All results below come from a machine-learned surrogate that estimates what the named method would give; none is a calculation or measurement. Some random noise has been added.

The ML-HSE06 result for the pairwise binding energy of the Sb_O substitutional defect and Se on the O sublattice side by side in MgO (remark: all defects neutral) is 0.3 eV.
Based on ML-HSE06, the defect-pair binding energy for substitutional Zr and vanadium at an interstitial site on neighbouring sites in Ge (remark: all defects neutral) is estimated at 1.8 eV.
ML-r2SCAN | the V3Ge (relaxed from COD 1538974)/Si(001) heterointerface hosting the F_i defect (remark: an idealized interface) | interfacial segregation energy | -1.60 eV
Checked the ML-r2SCAN+rVV10 relaxed separation energy per unit area for an overlayer of In(101) on FeSi-type RhSi(110) with an amount of O equivalent to 1.20 ML at the buried interface (remark: this method has passed no lab check, and failed one on pairs that react) and got 2.6 J/m2.
Within the ML-HSE06 approximation, the pairing energy (isolated neutral defects minus neutral pair, positive if bound) for one Si atom in place of a host Ge atom adjacent to an empty Ge lattice site in quartz-type GeO2 takes the value 1.97 eV.
The binding energy (separated minus paired, all defects neutral) obtained with ML-HSE06 for the 1NN complex of Bi substituting for Te with one Se atom in place of a host Te atom in ZnTe is 0.4 eV.
Property: total neutral-cluster binding energy; system: the vacancy-dopant cluster Bi3MgV in Si; ML-HSE06 value: about 7.4 eV.
